Crystal, Space group, Functional, Result
AlRuO3 (11-1), Pc, ML-DFT-r2SCAN, work function 5.2 eV
Zr3TiMnNb13Zn, P-62m, ML-DFT-r2SCAN, plasma frequency 3.2 eV